Read every value below as a machine-learned estimate of what the stated method would give, not as a calculation or measurement. Some random noise has been added.

Result for the ZrPt3/Ge(110) heterointerface hosting Si occupying one Ge site (remark: an idealized interface), surrogate r2SCAN level, segregation energy: -0.7 eV.
Result for Si containing interstitial Pd attached to a complex of one vacancy and three B on adjoining lattice sites, surrogate HSE06 level, incremental binding energy (separate cluster and interstitial minus the combined complex, all neutral): about 4.0 eV.
Note on the YSi/Ge(001) heterointerface hosting interstitial Co (remark: an idealized interface): bulk-to-interface segregation energy with surrogate r2SCAN is -2.1 eV.
The surrogate r2SCAN value of the work of separation (relaxed separated slabs minus the joined interface, per unit area, with the impurity on its preferred side) for a film of Cu(111) on aluminium diboride-type MgB2(10-11) with Al at a coverage of 3/4 ML at the interface (remark: not checked against measurements) is about 2.61 J/m2.
In the case of the nearest-neighbour configuration of the Li-on-Ge substitution and an interstitial Fe atom in SiGe (F-43m), the defect binding energy (pair and separate parts all uncharged, positive means bound) from surrogate HSE06 is 3.7 eV.
The short answer is that the surrogate r2SCAN energy of segregation (dopant at the optimal interface site minus dopant in the semiconductor) for Ge on a host lattice site sitting between the amorphous Sc0.6La0.4O1.5 film and the Si(001) surface (remark: an idealized interface; a learned potential made the glass) is 0.0 eV.
Modelling a single Na interstitial at the interface that Si(001) forms with YGa6 (remark: an idealized interface) with surrogate r2SCAN, one finds that the solute segregation energy (energy with the dopant at its preferred interface site less that with it in the semiconductor) is -1.4 eV.
Surrogate r2SCAN puts the work of separation after relaxation for the Cr(110)/Ta2O5(111) (B-type pentoxide structure) interface after the addition of O at an areal density of 9.0 nm^-2 (remark: not checked against measurements) at about 0.68 J/m2.
For the relaxed separation work (lower of the values for leaving the impurity on the film or on the substrate) of Ag(111) on tugarinovite-type MoO2(010) with 3.7e14 Mg atoms per square centimetre trapped beneath the film (remark: this method has passed no lab check, and failed one on pairs that react), surrogate r2SCAN+rVV10 yields 1.5 J/m2.
This section concerns a single Cl atom replacing S next to the Ti-on-W substitution in WS2 (P63/mmc), whose pair binding energy (neutral charge states, negative if unbound) in surrogate HSE06 is about 1.87 eV.
When interstitial Mn at the plane of contact between Pt2Si and Si(111) (remark: an idealized interface) is treated with surrogate r2SCAN, the best-site segregation energy (interface minus semiconductor interior) is about -1.6 eV.
Turning to the Cl interstitial and an extra Co atom between lattice sites in adjacent positions in the diamond lattice, the surrogate HSE06 binding energy (separated minus paired, all defects neutral) amounts to about 5.60 eV.
